These calculated values have been blurred a little, so none is exact

approximate hybrid DFT (HSE06) run on m-HfO2, oxygen vacancy (V(O)) finished: (0/+1) donor level above the valence band = 4.08 eV
approximate hybrid DFT (HSE06) run on GaP (F-43m), Al migration by the interstitial mechanism, zinc-blende, charge +1 finished: barrier to long-range migration in three dimensions = 1.27 eV
approximate hybrid DFT (HSE06) run on α-Al2O3 (R-3c), N on O's site next to interstitial Cu finished: (0/+1) donor level above the valence band = 3.78 eV
approximate hybrid DFT (HSE06) run on wurtzite AlN (P63mc), C on N's site next to Sc on Al's site finished: binding energy E_b for C(N)^{+3} + Sc(Al)^{0} ⇌ (C(N)-Sc(Al))^{+3} (energy released on pairing) = 1.01 eV
approximate hybrid DFT (HSE06) run on GaN (gallium nitride), boron dopant on a gallium site paired with a nitrogen self-interstitial (B(Ga)–N(i)) finished: binding energy E_b for neutral pair from neutral constituents (energy released on pairing) = 2.13 eV
approximate hybrid DFT (HSE06) run on monoclinic Ga2O3, nitrogen dopant on an oxygen site paired with a gallium self-interstitial (N(O)–Ga(i)) (remark: N_O–Ga_i(+4) may not be converged) finished: (+2/+4) transition level above the valence band = 0.9 eV
approximate hybrid DFT (HSE06) run on Si, platinum at a substitutional site paired with tellurium at a substitutional site (Pt(Si)–Te(Si)) finished: binding energy E_b for Fermi level in the middle of the gap (energy released on pairing) = 1.02 eV
approximate hybrid DFT (HSE06) run on h-BN (P63/mmc, #194), boron on the nitrogen site paired with a silicon dopant on a boron site (B(N)–Si(B)) finished: binding energy E_b for neutral pair from neutral constituents (energy released on pairing) = 1.98 eV
approximate hybrid DFT (HSE06) run on MgO (magnesium oxide), gallium dopant on a magnesium site paired with an oxygen vacancy (Ga(Mg)–V(O)) finished: (-1/0) acceptor level above the valence band = 5.86 eV
approximate DFT (r2SCAN) run on bixbyite Y2O3, palladium hopping between interstitial positions, doubly positive, unpaired electrons: 2 (remark: If the spin changes on the way, to 0 unpaired electrons, the barrier in r2SCAN could be as low as 1.27 eV; If the spin changes on the way, to 0 unpaired electrons, the barrier in HSE06 could be as low as 1.28 eV) finished: barrier to long-range migration in three dimensions = 1.69 eV
approximate hybrid DFT (HSE06) run on GaAs (gallium arsenide), arsenic on the gallium site paired with a boron dopant on a gallium site (As(Ga)–B(Ga)) finished: binding energy E_b for Fermi level at the valence band maximum (energy released on pairing) = 0.02 eV
approximate hybrid DFT (HSE06) run on C (Fd-3m), Al on C's site next to B on C's site finished: binding energy E_b for neutral pair from neutral constituents (energy released on pairing) = 2.92 eV